Output of a DFT surrogate for materials that may not exist:

- Mg4ZnCo2P4Ru in P4mm: ML-r2SCAN K0 109 GPa
- tetragonal CsAuFCl₂ in I4/mmm: ML-r2SCAN+rVV10 E_f -1.6 eV per atom
- Pd₂B/O-terminated diamond(110): ML-r2SCAN γ_int 0.2 J/m²
- orthorhombic Cs₆HgEu₅ in Pca2₁: ML-r2SCAN+rVV10 K0 9 GPa
- amorphous Sb24Sr42Se34: ML-r2SCAN+rVV10 (remark: a learned potential made the glass) mass density ρm 4.9 g/cm³
- ErMg(111) [Pm-3m]/MoS₂(0001) [R3m] Schottky contact: ML-r2SCAN+rVV10 with HSE06 band edges (remark: this method failed a lab check; 4f levels left out) electron barrier height 0.5 eV
- rhombohedral VZn₃Ga₃ in R-3m, neutral Va_V defect, in the vanadium-rich limit: ML-r2SCAN defect formation enthalpy ΔHf 1.9 eV
- Al2(CN2)3 in R-3c: ML-evGW0 predicted band gap Eg 5.6 eV
- SiTe₂(0001) [P-3m1]/Pd₃P₂S₈(0001) [P-3m1] Schottky contact: ML-r2SCAN+rVV10 with HSE06 band edges (remark: this method failed a lab check) electron barrier height 0.7 eV
- (0001)-oriented trigonal NaTlAg₂Te₂ surface in P-3m1: ML-r2SCAN E_vac − E_VBM 3.7 eV
- (10-1)-oriented monoclinic Fe₂Ni₇ surface in C2/m: ML-r2SCAN γ_surf 2.5 J/m²
- Ge7(P2N7)8 in P-1, (001) surface: ML-r2SCAN γ_surf 1.0 J/m²